At the ML-r2SCAN level, amorphous Ge24Sb20Se32S24 (remark: a learned potential made the glass) shows a static dielectric constant ε0 of 17. According to ML-r2SCAN, amorphous Si0.71Zr0.15Al0.14O1.93 (remark: a learned potential made the glass) has a static dielectric constant ε0 of 5.5. According to ML-r2SCAN, amorphous Zn0.53W0.23Ge0.24O1.7 (remark: a learned potential made the glass) has a static dielectric constant ε0 of 11. According to ML-r2SCAN, amorphous TiO2–ZrO2–SiO2 (79 mol% TiO2, 17 mol% ZrO2, 4 mol% SiO2) (remark: a learned potential made the glass) has a static dielectric constant ε0 of 28.